Surrogate-model predictions

Compound, Functional, Remark, Interfacial work of separation [J/m²]
tetragonal Ta3B2(111)/hexagonal MnSb(10-10) interface, estimated r2SCAN+rVV10, -, 2.87
tetragonal CuAl2(110)/cubic YPt2(111) interface, estimated r2SCAN+rVV10, -, 3.59
cubic FeNi3(110)/cubic LiCl(100) interface, estimated r2SCAN+rVV10, this method failed a lab check: work of separation, 0.56
cubic NdPt2(111)/tetragonal Pt3Ge(101) interface, estimated r2SCAN+rVV10, -, 3.96
cubic V3Sb(100)/orthorhombic BaCl2(100) interface, estimated r2SCAN+rVV10, this method failed a lab check: work of separation, 0.93
hexagonal Cd(10-10)/tetragonal NbTe4(110) interface, estimated r2SCAN+rVV10, -, 0.59
cubic Co2MnSn(100)/cubic TiC(100) interface, estimated r2SCAN+rVV10, -, 4.57
cubic LiGa(100)/hexagonal Mg(10-10) interface, estimated r2SCAN+rVV10, -, 1.43